Surrogate-model predictions

Al2O3 in C2/m, diffusing Lu interstitials [+1], θ-phase by ML-r2SCAN → migration barrier 1.64 eV